Surrogate-model predictions

## MgAg (111) (Pm-3m)/BN (0001) (P63/mmc)
surrogate r²SCAN+rVV10 results
remark: this method failed a lab check: work of separation
work of separation (WoS): 0.4 J/m²

## Fe (110) (Im-3m)/ScGe2 (010) (Cmcm)
surrogate r²SCAN+rVV10 results
work of separation (WoS): 3.4 J/m²

## Bi2Se3 (0001) (R-3m)/Sr2PdO3 (001) (Immm)
surrogate r²SCAN+rVV10 results
work of separation (WoS): 0.5 J/m²

## HfSi2 (010) (Cmcm)/CrN (100) (Fm-3m)
surrogate r²SCAN+rVV10 results
remark: this method failed a lab check: work of separation
work of separation (WoS): 2.2 J/m²

## AuSn4 (110) (Ccce)/TaTe4 (100) (P4/mcc)
surrogate r²SCAN+rVV10 results
work of separation (WoS): 0.6 J/m²

## P42/mnm TiO2(100) on R-3m KLuS2(10-11)
surrogate r²SCAN+rVV10 results
work of separation (WoS): 0.3 J/m²

## TaSb2 (20-1) (C2/m)/CaCl2 (100) (Pnnm)
surrogate r²SCAN+rVV10 results
remark: this method failed a lab check: work of separation
work of separation (WoS): 0.2 J/m²

## HfSi (110) (Pnma)/Mo2B (001) (I4/mcm)
surrogate r²SCAN+rVV10 results
work of separation (WoS): 3.9 J/m²

## B (01-12) (R-3m)/SrSe (100) (Fm-3m)
surrogate r²SCAN+rVV10 results
work of separation (WoS): 0.9 J/m²

## Ru7B3 (0001) (P63mc)/TiRu (111) (Pm-3m)
surrogate r²SCAN+rVV10 results
work of separation (WoS): 5.1 J/m²

## Ta5Ge3 (110) (I4/mcm)/V3S (101) (I-42m)
surrogate r²SCAN+rVV10 results
work of separation (WoS): 4.1 J/m²

## Ta2Se (001) (P4/nmm)/HoS (100) (Fm-3m)
surrogate r²SCAN+rVV10 results
work of separation (WoS): 0.8 J/m²

## TaAs (103) (I41md)/Mg3Sb2 (0001) (P-3m1)
surrogate r²SCAN+rVV10 results
remark: this method failed a lab check: work of separation
work of separation (WoS): 1.1 J/m²

## Mo5Ge3 (110) (I4/mcm)/Rb2Se (111) (Fm-3m)
surrogate r²SCAN+rVV10 results
remark: this method failed a lab check: work of separation
work of separation (WoS): 0.5 J/m²

## Mo (110) (Im-3m)/AuSn4 (001) (Ccce)
surrogate r²SCAN+rVV10 results
work of separation (WoS): 2.9 J/m²

## I4/mmm Gd2BiO2(101) on P63/mmc Co(0001)
surrogate r²SCAN+rVV10 results
work of separation (WoS): 1.8 J/m²

## YbHg (100) (Pm-3m)/Cu (100) (Fm-3m)
surrogate r²SCAN+rVV10 results
work of separation (WoS): 2.6 J/m²

## Pm-3m TaIr3(110) on Pm-3m ScRh3(110)
surrogate r²SCAN+rVV10 results
work of separation (WoS): 6.9 J/m²

## Zr(0001) on CaSnO3(001) (orthorhombic perovskite structure)
surrogate r²SCAN+rVV10 results
remark: this method failed a lab check: a work of adhesion's change between two substrates
interfacial cleavage energy: 4.7 J/m²

## TaN (10-10) (P-6m2)/ScB2 (11-20) (P6/mmm)
surrogate r²SCAN+rVV10 results
work of separation (WoS): 2.6 J/m²

## Ag2SO4 (011) (Fddd)/MgO2H2 (0001) (P-3m1)
surrogate r²SCAN+rVV10 results
work of separation (WoS): 0.6 J/m²

## Pnma SrZrO3(010) on Fm-3m MgO(100)
surrogate r²SCAN+rVV10 results
work of separation (WoS): 2 J/m²

## Cmcm AgCuS(010) on Pnma LaAsTe(001)
surrogate r²SCAN+rVV10 results
work of separation (WoS): 0.8 J/m²

## I4/mcm Cr5B3(112) on P63/mmc AuSn(0001)
surrogate r²SCAN+rVV10 results
work of separation (WoS): 3.3 J/m²